# Surrogate-model predictions for possibly hypothetical materials (not simulated directly)

Q: What does ML-HSE06 give for Ce1 K2 S4 U1 (No. 10)?
A: The estimated band gap is 0.90 eV.

Q: What does ML-DD-RSH-CAM with spin-orbit coupling give for Cs1 Sb1 Se2 (No. 5)?
A: The estimated band gap is 2.63 eV.

Task: estimate the ML-HSE06 result for Na2Li4Pt3Br18 (P-31m).
Answer: estimated band gap 2.49 eV

Task: estimate the ML-HSE06 result for Co2 N3 Sr2 (No. 64).
Answer: estimated band gap 0.63 eV

Task: estimate the ML-HSE06 result for InZrVF6 (C2/c).
Answer: estimated band gap 2.92 eV

Task: estimate the ML-GW (G0W0@r2SCAN) result for Cr1 N4 Te1 (No. 82).
Answer: estimated band gap 1.63 eV

Task: estimate the ML-HSE06 result for Co1 In1 K2 O4 (No. 82).
Answer: estimated band gap 2.87 eV

Task: estimate the ML-HSE06 result for Eu1 Mg1 Pd1 (No. 62).
Answer: estimated band gap 0.00 eV

Q: What does ML-HSE06 give for Mg2 O7 Th1 (No. 14)?
A: The estimated band gap is 4.34 eV.

Task: estimate the ML-HSE06 result for C₁₀H₇N₃O (No. 2).
Answer: estimated band gap 3.10 eV

Q: What does ML-DD-RSH-CAM give for Cr (Fd-3m)?
A: The estimated band gap is 1.11 eV.

Q: What does ML-HSE06 give for Ba2 Ir1 Te1 (No. 11)?
A: The estimated band gap is 0.00 eV.

Q: What does ML-HSE06 give for Fe2 Lu4 S9 Se1 (No. 14)?
A: The estimated band gap is 1.27 eV.

Q: What does ML-HSE06 give for Mo1 O10 W1 Zr2 (No. 12)?
A: The estimated band gap is 3.87 eV.

Q: What does ML-HSE06 give for Bi2 La4 Se1 Sn1 (No. 164)?
A: The estimated band gap is 0.00 eV.

Task: estimate the ML-HSE06 result for H8 K3 Li1 Zn2 (No. 164).
Answer: estimated band gap 5.17 eV